Estimated by a model fitted to DFT

tetragonal Sn (100)/SnSe (010) (Cmcm); ML-predicted r2SCAN+rVV10 (remark: this method failed a lab check: work of separation); work of interfacial separation: 0.53 J/m2
hexagonal ScB₂ (112̄0)/orthorhombic Co₂Si (100); ML-predicted r2SCAN+rVV10; work of interfacial separation: 4.63 J/m2